Estimated by a model fitted to DFT

{"compound": "monoclinic Ga2O3", "system": "Ge_Ga-Ga_i pair", "method": "ML-HSE06", "remark": "shallow levels aren't counted", "energy of the +2/0 transition below the conduction band bottom [eV]": 0.18}
{"compound": "HfZrO4", "space_group": "Pc", "system": "nearest-neighbour pair of a single H interstitial and Mn occupying one Hf site, an ordered alloy", "method": "ML-estimated HSE06", "remark": "shallow levels aren't counted", "ε(+2/+1) measured down from the conduction band edge [eV]": 4.69}
{"compound": "β-Si3N4", "space_group": "P63/m, no. 176", "system": "vanadium in an interstitial position adjacent to silicon-site hafnium", "method": "ML-HSE06", "remark": "shallow levels aren't counted", "E_CBM - E(−1/−2) [eV]": 0.55}
{"compound": "wurtzite GaN", "system": "complex of substitutional Hf on the Ga sublattice and Na replacing a Ga atom", "method": "surrogate HSE06", "remark": "shallow levels aren't counted", "0/-1 thermodynamic level below the CBM [eV]": 2.49}
{"compound": "wurtzite BeO", "space_group": "P63mc", "system": "Ti on Be's site next to interstitial Co", "method": "ML-estimated HSE06", "remark": "shallow levels aren't counted", "transition level below conduction band (+3/+2) [eV]": 6.54}
{"compound": "rock-salt MgO", "system": "interstitial N beside an extra, interstitial Be atom", "method": "ML-predicted HSE06", "remark": "shallow levels aren't counted", "+2/+1 thermodynamic level below the CBM [eV]": 5}
{"compound": "4H-SiC", "system": "first-neighbour pair formed by Au at a site normally held by Si and the Ga_C substitutional defect", "method": "ML-HSE06", "remark": "shallow levels aren't counted", "depth of the +2/+1 level below the CBM [eV]": 3.02}
{"compound": "diamond cubic Si", "space_group": "Fd-3m", "system": "Sb on Si's site next to Zn on Si's site", "method": "surrogate HSE06", "remark": "shallow levels aren't counted", "transition level below conduction band (0/-1) [eV]": 0.85}
{"compound": "wurtzite AlN", "space_group": "P63mc", "system": "first-neighbour pair formed by an interstitial Co atom and Be at a site normally held by Al", "method": "ML-estimated HSE06", "remark": "shallow levels aren't counted", "charge transition level (0/-1) below the conduction band minimum [eV]": 0.32}
{"compound": "α-Al2O3", "space_group": "R-3c", "system": "complex of Zn on the Al sublattice and Al on the O sublattice at nearest-neighbour separation", "method": "ML-predicted HSE06", "remark": "shallow levels aren't counted", "charge transition level (+4/+2) below the conduction band minimum [eV]": 5.33}
{"compound": "alpha-quartz SiO2", "space_group": "P3221", "system": "1NN complex of O substituting for Si with the Ag_Si substitutional defect", "method": "ML-HSE06", "remark": "shallow levels aren't counted", "E_C − ε(-3/-4) [eV]": 0.95}
{"compound": "Si2N2O", "space_group": "Cmc21", "system": "nearest-neighbor pair of a V_Si vacancy and Cl in place of one N atom", "method": "ML-HSE06", "remark": "shallow levels aren't counted", "CBM-referenced depth of ε(+1/0) [eV]": 4.31}
{"compound": "monoclinic ZrO2", "system": "Al on Zr's site next to Cu on Zr's site", "method": "surrogate HSE06", "remark": "shallow levels aren't counted", "-2/-3 thermodynamic level below the CBM [eV]": 2.86}